Output of a DFT surrogate (not simulated directly):

Crystal	Theory	Remark	Threshold voltage shift [V]
a-SiO₂/a-HfO₂ heterostructure with a ternary oxide interlayer of 75 cation% Pa and 25 cation% U	ML-r2SCAN	a learned potential made the glass; this method failed a lab check; the HfO2 is largely crystalline	-0.25